These calculated values have been blurred a little, so none is exact.

In this work, the migration barrier (in all three dimensions) for B$_\text{i}$ diffusion in zinc-blende GaAs (F$\bar{4}$3m, charge state +1) at the approximate DFT (r2SCAN) level is about 0.7 eV.
The approximate DFT (r2SCAN) functional places the migration barrier (in all three dimensions) for H$_\text{i}$ diffusion in bixbyite Sc$_{2}$O$_{3}$ (Ia$\bar{3}$, charge state -1) at about 0.98 eV.
Note on migration of the Li$_\text{Zn}$–V$_\text{Zn}$ pair in wurtzite ZnO (P6$_{3}$mc, charge state -3) (remark: The guest and the vacancy have formal charges of one sign, so they may repel, and be kept together only by the definition): migration barrier (within the (0 0 1) plane) with approximate hybrid DFT (HSE06) is 1.00 eV.
If you need the migration barrier (in all three dimensions) for migration of the Ta$_\text{Au}$–V$_\text{Au}$ pair in fcc Au (Fm$\bar{3}$m), approximate DFT (r2SCAN) gives about 1.78 eV.
Density functional theory with approximate hybrid DFT (HSE06) puts the migration barrier (within the (1 0 0) plane) for migration of the S$_\text{O}$–V$_\text{O}$ pair in monoclinic ZrO$_{2}$ (P2$_{1}$/c, charge state +2) at 2.3 eV.
If you need the migration barrier (along [0 0 1]) for Al migration by the interstitial mechanism in GeO2 (P3121, α-quartz, charge +3), approximate DFT (r2SCAN) gives 0.4 eV.
For He migration by the interstitial mechanism in Rh (Fm-3m, fcc), the migration barrier (in all three dimensions) expected from approximate DFT (r2SCAN) is about 0.3 eV.
Using approximate hybrid DFT (HSE06), we find that the migration barrier (in all three dimensions) for Li$_\text{i}$ diffusion in zinc-blende ZnS (F$\bar{4}$3m, charge state +1) is 0.52 eV.
For a system consisting of interstitial vanadium diffusion in 4H-SiC (P6$_{3}$mc, charge state +2, unpaired electrons: 3), the approximate hybrid DFT (HSE06) migration barrier (within the (0 0 1) plane) is 2.7 eV.
The approximate hybrid DFT (HSE06) functional places the migration barrier (along [0 1 0]) for Cr$_\text{i}$ diffusion in ordered crystalline InGaZnO$_{4}$ (P2/m, charge state +3, unpaired electrons: 3) (remark: r2SCAN's barrier changed by +0.41 eV from the smaller supercell to the larger, so it may not be converged in the cell's size) at about 1.57 eV.
With the approximate hybrid DFT (HSE06) functional, the migration barrier (along [0 1 0]) for F$_\text{i}$ diffusion in β-Ga$_{2}$O$_{3}$ (C2/m, charge state +1) (remark: The lowest form's or the saddle's largest moves, in the smaller cell and then in HSE06, add up to over 0.8 Å, so HSE06's value is less sure; At the highest saddle the closed shell isn't the lowest electronic state) works out to about 1.6 eV.
The approximate hybrid DFT (HSE06) result for the migration barrier (along [0 1 0]) of migration of the N$_\text{O}$–V$_\text{O}$ pair in monoclinic ZrO$_{2}$ (P2$_{1}$/c, charge state -1) is 3.18 eV.
